Estimated by a model fitted to DFT

Pm-3m NdCd(100) on Pnma BaCO3(001) / ML-predicted r2SCAN+rVV10 (remark: this method failed a lab check: work of separation) / work of separation 1.01 J/m²
yttrium diboride (11-20)/magnesium orthosilicate (100) / ML-predicted r2SCAN+rVV10 (remark: this method failed a lab check: work of separation) / work of separation 1.95 J/m²
zirconium monotelluride (11-20)/RbDyS2(11-20) / ML-predicted r2SCAN+rVV10 (remark: this method failed a lab check: work of separation) / work of separation 0.96 J/m²
hafnium carbide (100)/zirconium(10-11) / ML-predicted r2SCAN+rVV10 / work of separation 3.23 J/m²
pentatungsten trisilicide (101)–strontium(111) interface / ML-predicted r2SCAN+rVV10 (remark: this method has passed no lab check, and failed one on pairs that react) / work of separation 2.28 J/m²
hafnium nitride (100)/silicon diselenide (110) / ML-predicted r2SCAN+rVV10 (remark: this method failed a lab check: work of separation) / work of separation 0.75 J/m²
barium zincate (0001)/MgAl2Se4(0001) / ML-predicted r2SCAN+rVV10 / work of separation 0.22 J/m²
lithium peroxide (10-10)/LaOS(110) / ML-predicted r2SCAN+rVV10 / work of separation 1.11 J/m²
indium(I) iodide (010)/aluminum fluoride (10-14) / ML-predicted r2SCAN+rVV10 / work of separation 0.25 J/m²
lutetium monosulfide (100)/niobium monoxide (100) / ML-predicted r2SCAN+rVV10 / work of separation 1.79 J/m²
tantalum disilicide (0001)/LiPb(10-11) / ML-predicted r2SCAN+rVV10 / work of separation 1.74 J/m²
HfIr3(111)/scandium diboride (0001) / ML-predicted r2SCAN+rVV10 / work of separation 5.88 J/m²
N-ended ε-TaN-type tantalum nitride (11−21)–titanium(0001) interface / ML-predicted r2SCAN+rVV10 (remark: this method has passed no lab check, and failed one on pairs that react) / work of separation 5.03 J/m²
hafnium tritelluride (001)/antimony trisulfide (100) / ML-predicted r2SCAN+rVV10 (remark: this method failed a lab check: work of separation) / work of separation 0.26 J/m²
Ti5Se4(110)/silicon(100) / ML-predicted r2SCAN+rVV10 (remark: this method failed a lab check: work of separation) / work of separation 1.21 J/m²
osmium(0001)/cubic cadmium selenide (110) / ML-predicted r2SCAN+rVV10 (remark: this method failed a lab check: work of separation) / work of separation 1.89 J/m²